Estimates, from a fitted model

# ML-estimated formation enthalpy [eV/atom]; ML-estimated room-temperature thermal conductivity [W/m·K]; ML-estimated melting point [K]
Bi11Sr28 = -0.78, 0.9, 1499
CaCd3S4 = -1.13, 2.9, 1546
CNaO3 (P21/c) = -1.62, 2.1, 709
CrO4RbSi = -2.69, 2.7, 1750
Mg(CaN)2 = -0.94, 4.8, 1624
Pd2Yb = -0.84, 20, 1665
Fe0.85Co0.15Se1.92 = -0.37, 2.9, 1208
Bi2Te1.7Se1.3 (R-3m) = -0.21, 1.1, 901